Neural-network predictions for possibly hypothetical materials (not calculations).

* Mg₀.₇₁Nb₀.₂₉OxNy glass (N/(N+O) = 0.71): ML-r²SCAN+rVV10 (remark: a learned potential made the glass) energy of formation ΔEf -1.61 eV atom⁻¹
* ScBeGe [P-6m2]: ML-PBEsol electron-phonon resistivity at 300 K 15.2 μΩ·cm
* rhombohedral KSmS₂(101̄4)/TiO₂(100) [P4₂/mnm] interface: ML-r²SCAN+rVV10 (remark: this method failed a lab check) ideal work of separation 0.60 J/m²
* Fe₂BaS₄ [Cccm], calculated at 300 K: ML-r2SCAN lattice thermal conductivity κl in the absence of isotopic disorder 3.7 W/mK
* Sn₂PaGe [P4/mmm]: ML-r2SCAN shear modulus G 38.4 GPa
* Zn12Cd4Te15Se [R3m]: ML-HSEsol estimated bandgap energy 1.84 eV
* Zn2Sn2Sb3P [C2]: ML-HSE06 with spin-orbit coupling where it matters, averaged at 300 K, over all directions HSE06 mean hole effective mass mh* 0.221 m₀
* Aem2 Bi2TeO5(100) on R-3m CdCN2(01-12): ML-r²SCAN+rVV10 (remark: this method failed a lab check) ideal work of separation 0.47 J/m²
* Al₀.₇₉Ti₀.₂₁O₁.₆₀₅ glass: ML-r²SCAN+rVV10 (remark: a learned potential made the glass) tensile modulus 156 GPa
* Zn₅Pt₆Zr [Cmmm]: ML-r2SCAN estimated bandgap energy 0.00 eV
* GaZn₂Au [P2₁/m]: ML-r2SCAN plasma energy 7.06 eV
* sodium phosphate dibasic [P2₁/c]: ML-r2SCAN (remark: without LO-TO splitting) highest phonon wavenumber at q = 0 (without LO–TO splitting) 2737 cm⁻¹